# Values estimated by a neural network

ML-r2SCAN run on monoclinic Cu4V8Se3S21 (P21/c) finished: estimated band gap = 0.0 eV